Estimated by a model fitted to DFT

Li(110) on Sr-ended SrVO3(001) (cubic perovskite structure) by surrogate r2SCAN+rVV10 (remark: this method has passed no lab check, and failed one on pairs that react) => work of interfacial separation per unit area 0.9 J m⁻²
P-6m2 TaN(10-10) on P213 PtAl(110) by surrogate r2SCAN+rVV10 => interface separation energy 2 J m⁻²
P21/c Ba2TiO4(10-1) on Fd-3m Bi2Sn2O7(110) by surrogate r2SCAN+rVV10 => interface separation energy 1 J m⁻²
cubic SnF3 (100) on top of NaCl-type NaI (100) by surrogate r2SCAN+rVV10 => interface separation energy 0.3 J m⁻²